# Properties predicted by machine learning for materials that may not exist (not simulated directly)

Crystal	Symmetry	Theory	Hole DOS effective mass [m_e]
CaCs2Br3I	No. 71	ML-r2SCAN+rVV10	5.9
NiGa2Se3S	P1	ML-r²SCAN	2.59
barium iron zinc fluoride (BaFeZn2F8)	No. 2	ML-r2SCAN+U	20.7
ErAs2O4Br	No. 123	ML-r²SCAN	1.99
NeMg3NiPo4	Pca21	ML-r2SCAN+rVV10	1.64
In2Po5	I4/m	ML-r2SCAN+rVV10	1.27
potassium silver ruthenium fluoride (K2AgRuF8)	No. 56	ML-r²SCAN	6.9
Al4N2S3	No. 58	ML-r²SCAN	2.60
Sr8Sb5Br	No. 82	ML-r2SCAN+rVV10	0.94
LaGa5Ge2O13	Pnnm	ML-r²SCAN	8.4
PdCuO2	C2/m	ML-r2SCAN+rVV10	3.15
C13H14N4O3V	P-1	ML-r2SCAN+rVV10	12.5